Estimated by a model fitted to DFT

When YBO3(100) (Cmcm) deposited on Na3OCl(110) (Pm-3m) is calculated with ML-estimated r2SCAN+rVV10, the W_sep is 1.79 J/m2.
We ran ML-estimated r2SCAN+rVV10 on Co(0001) (P6_3/mmc) deposited on KLaO2(10-14) (R-3m) (remark: this method failed a lab check: work of separation) and found that its W_sep is 0.69 J/m2.
When Ni3Sn4(100) (C2/m) deposited on VNi3(101) (I4/mmm) is calculated with ML-estimated r2SCAN+rVV10, the W_sep is 4.41 J/m2.
We ran ML-estimated r2SCAN+rVV10 on Mo(110) (Im-3m) deposited on NaInS2(10-14) (R-3m) (remark: this method failed a lab check: work of separation) and found that its W_sep is 1.99 J/m2.
We ran ML-estimated r2SCAN+rVV10 on Tc(0001) (P6_3/mmc) deposited on AuSn(10-11) (P6_3/mmc) and found that its W_sep is 2.84 J/m2.
When Pm-3n Mo3Ga(100) on Fm-3m HfO2(110) is calculated with ML-estimated r2SCAN+rVV10 (remark: this method failed a lab check: work of separation), the W_sep is 1.84 J/m2.
We ran ML-estimated r2SCAN+rVV10 on CaF2(110) (Fm-3m) deposited on KMgF3(110) (Pm-3m) and found that its W_sep is 0.78 J/m2.
We ran ML-estimated r2SCAN+rVV10 on Fm-3m LaSe(100) on F-43m CuBr(110) (remark: this method failed a lab check: work of separation) and found that its W_sep is 0.61 J/m2.
When W(111) (Pm-3n) deposited on Mg(10-11) (P6_3/mmc) is calculated with ML-estimated r2SCAN+rVV10, the W_sep is 3.24 J/m2.
When Ag(110) (Fm-3m) deposited on PbTe(110) (Fm-3m) is calculated with ML-estimated r2SCAN+rVV10 (remark: this method failed a lab check: work of separation), the W_sep is 1 J/m2.
When Pnma GeSe(001) on F-43m GaN(110) is calculated with ML-estimated r2SCAN+rVV10, the W_sep is 1.03 J/m2.
When Pm-3m TbHg(110) on P-6m2 MoC(10-10) is calculated with ML-estimated r2SCAN+rVV10, the W_sep is 3.35 J/m2.
When TaN(11-20) (P-62m) deposited on TbAs(100) (Fm-3m) is calculated with ML-estimated r2SCAN+rVV10, the W_sep is 1.35 J/m2.
We ran ML-estimated r2SCAN+rVV10 on R-3m Ti8C5(01-12) on P42/nmc ZrO2(101) (remark: this method failed a lab check: work of separation) and found that its W_sep is 2.29 J/m2.
When Pm-3m MgPd(110) on R-3m Ca2AsI(0001) is calculated with ML-estimated r2SCAN+rVV10 (remark: this method failed a lab check: work of separation), the W_sep is 0.33 J/m2.
We ran ML-estimated r2SCAN+rVV10 on Ir(001) on top of corundum-structured In2O3(11−20) (remark: this method failed a lab check: a work of adhesion's change between two substrates) and found that its W_sep is 2.09 J/m2.